Approximate values from a learned model for real and hypothetical materials:

Formula	Method	Remark	Electron barrier height [eV]
MoSi2 (110)/1L Bi2Te3 contact	ML-r2SCAN+rVV10 with HSE06 band edges	this method failed a lab check	-0.73